# Predictions of a model fitted to DFT for possibly hypothetical materials

Within ML-r2SCAN+rVV10, Rb5SiAs3 [Pnma] is found to have a hole effective mass of 3.1 m_e.

Within ML-r²SCAN, MgTi2Pd8 [No. 12] is found to have a plasma frequency ωp of 2.8 eV.

Within ML-r²SCAN, a neutral Se vacancy in Ba8Bi3AsSe2 [P1] (Se-rich) is found to have an E_form of 4.9 eV.

In0.75Ga0.25As0.9375P0.0625/In0.3125Al0.6875As on In0.25Al0.75As(001) was studied in ML-HSE06 with spin–orbit coupling (remark: this method failed a lab check), where its valence band offset ΔEv (positive if lower in In0.3125Al0.6875As) equals 0.5 eV.